At the ML-r2SCAN+rVV10 with HSE06 band edges level, the 1T-TaSe2–ML BiOCl interface (remark: this method failed a lab check) shows an electron barrier of 0.4 eV.
At the ML-r2SCAN+rVV10 with HSE06 band edges level, monolayer MoS2 on Cr(110) (remark: this method failed a lab check) shows an electron barrier of 0.8 eV.